formula & theory & remark & φBn [eV] \\
\hline
P63/mmc Cr2AlC(0001) on F-43m SiC(110), fit 4 & ML-r2SCAN+rVV10 with HSE06 band edges & this method failed a lab check & 0.54 \\
ferroelectric orthorhombic HfO2(210) with a TiGe2(001) overlayer & ML-r2SCAN+rVV10 with HSE06 band edges & this method failed a lab check & 2.10 \\
CaSb2O6(10-11) with a Pd(111) overlayer & ML-r2SCAN+rVV10 with HSE06 band edges & this method failed a lab check & 1.49 \\
K2PtS2(011) with a Pd(111) overlayer & ML-r2SCAN+rVV10 with HSE06 band edges & this method failed a lab check & 0.96 \\
rhombohedral Ga2O3(0001) with an YSb(100) overlayer & ML-r2SCAN+rVV10 with HSE06 band edges & this method failed a lab check & 0.69 \\
LaN(100) with a NbAs(001) overlayer & ML-r2SCAN+rVV10 with HSE06 band edges & this method failed a lab check & -0.47 \\
Fm-3m Al(111) on Pnnm RuP2(001) & ML-r2SCAN+rVV10 with HSE06 band edges & this method failed a lab check & 0.49 \\
PtAs2(100) with a CuAu(001) overlayer & ML-r2SCAN+rVV10 with HSE06 band edges & this method failed a lab check & 0.34 \\
Mg2NF(001) with a NbRu(101) overlayer & ML-r2SCAN+rVV10 with HSE06 band edges & this method failed a lab check & 1.19 \\
Bi2GeTe4(0001) with an Ir3Ge7(100) overlayer & ML-r2SCAN+rVV10 with HSE06 band edges & this method failed a lab check & -0.32 \\
As2SO6(001) with an Au(110) overlayer & ML-r2SCAN+rVV10 with HSE06 band edges & this method failed a lab check & 2.32 \\
BaF2(110) with an Au(111) overlayer & ML-r2SCAN+rVV10 with HSE06 band edges & this method failed a lab check & 4.74 \\
BeS(100) with an Al(110) overlayer, fit 2 & ML-r2SCAN+rVV10 with HSE06 band edges & this method failed a lab check & 1.62 \\
Pm-3m LaMg(110) on R-3m BaTiF6(10-10) & ML-r2SCAN+rVV10 with HSE06 band edges & this method failed a lab check & 0.45 \\
Cu2CdGeTe4(001) with a Nb5Ge3(110) overlayer & ML-r2SCAN+rVV10 with HSE06 band edges & this method failed a lab check & 0.32 \\
I41md NbAs(101) on R3m InGaZnO4(11-20) & ML-r2SCAN+rVV10 with HSE06 band edges & this method failed a lab check & 0.01 \\